# Values estimated by a neural network for materials that may not exist (not simulated directly)

Formula & Space group & System & Method & Remark & Result \\
\hline
Si$_{16}$H$_{22}$N$_{8}$O & C2 & - & ML-r2SCAN+rVV10 & - & electron effective mass 2.54 electron masses \\
amorphous Al53Pb47 oxide & - & - & ML-r²SCAN & a learned potential made the glass & static dielectric constant 14.1 \\
CaLa2TiAs4 & P2/m & - & ML-r2SCAN+rVV10 & - & shear modulus 44.1 GPa \\
LaCu$_{2}$ in contact with BeTe (001) & - & - & ML-r2SCAN with HSE06 band edges & this method failed a lab check & electron barrier 1.26 eV \\
HfHg$_{3}$Se$_{2}$F$_{6}$ & P$\bar{3}$m1 & - & ML-r2SCAN+rVV10 & - & hole mass 3.10 m_e \\
Zn$_{2}$AsP$_{3}$ & P2/m & - & ML-r²SCAN & - & shear modulus 42.8 GPa \\
PNF$_{2}$ & Cmc2$_{1}$ & In substituting for N & ML-r2SCAN+rVV10 with HSE06 band edges & further charges may be stable & transition level above valence band (0/-1) 4.74 eV \\
InWCu$_{2}$ & P4/mmm & (001) surface plane & an ML model of the study of adsorption in HSE06+D4 (starting from r2SCAN+rVV10's structures) & - & adsorption energy of O by HSE06+D4 0.44 eV \\
a-SiO$_{2}$/(Li,Rb)O$_{x}$/a-HfO$_{2}$ (Li:Rb = 50:50 in the interlayer) & - & - & ML-r²SCAN & a learned potential made the glass; this method failed a lab check; the HfO2 is largely crystalline & threshold shift -1.609 V \\
LaIr$_{5}$ in contact with InGaAs$_{2}$ (001) & - & - & ML-r²SCAN & - & interface energy -0.51 J/m² \\
SnGeSe$_{3}$ & C2/m & - & ML-HSE & - & estimated band gap 0.77 eV \\
Ca4CdO5 & Immm & (105) surface, from the bulk band edges & ML-r²SCAN & - & ionization energy 4.40 eV \\